crystal & symmetry & method & result \\
\hline
NdRbS2 & R-3m & ML-HSE06 & high-frequency dielectric constant 4.4 \\
N & P4132 & ML-r2SCAN+rVV10, quasi-harmonic to first order & r2SCAN-calculated average linear thermal expansivity at T = 300 K 30 ppm/K \\